Estimated by a model fitted to DFT

With ML-estimated HSE06, we obtain for As on Ga's site next to Lu on Ga's site in ZB GaAs a charge-conserving binding energy for As_Ga(0) + Lu_Ga(0) → As_Ga–Lu_Ga(0) of 0.18 eV. With estimated HSE06, we obtain for the In_Ge-V_O pair in rutile GeO2 a binding energy in the neutral charge state of 3.1 eV.